Output of a DFT surrogate for materials that may not exist (not first-principles results)

Formula	Space group	Functional	Remark	Estimated band gap [eV]
ZnCrSnSe<sub>2</sub>S<sub>2</sub>	Pmmn, No. 59	ML-hybrid DFT (HSE06)	-	0.05
LiCaTbMg<sub>5</sub>Se<sub>8</sub>	P1, No. 1	ML-G0W0 with spin-orbit coupling	4f levels left out	3.77
La2Mn2O3Se2	I4/mmm	ML-hybrid DFT (HSE06)	-	2.56
NaCeAgS3	P21/m	ML-HSE06+D3	-	1.48
CuCo<sub>4</sub>Sn<sub>3</sub>P<sub>16</sub>O<sub>48</sub>	P1, No. 1	ML-hybrid DFT (HSE06)	-	2.80
Ag<sub>2</sub>HgSiSeS<sub>3</sub>	Pc, No. 7	ML-DD-r2SCANH with spin-orbit coupling	-	1.90
Ca<sub>4</sub>Ta<sub>3</sub>PO<sub>14</sub>	P1, No. 1	ML-G0W0 with spin-orbit coupling	-	5.16
Ca3Cd3GeO8	C2/m	ML-HSE06 with spin-orbit coupling	-	2.97
(H<sub>3</sub>O)Cd(HCl)Cl<sub>2</sub>F	C2/m, No. 12	ML-hybrid DFT (HSE06)	-	5.00
Ca<sub>3</sub>MoO<sub>5</sub>	C2/c, No. 15	ML-hybrid DFT (HSE06)	-	1.64
Sr8Ni3Ag2Ge6Rh3	C2/m	ML-hybrid DFT (HSE06)	-	0.00
U2N2Se	P-3m1	ML-hybrid DFT (HSE06)	-	0.68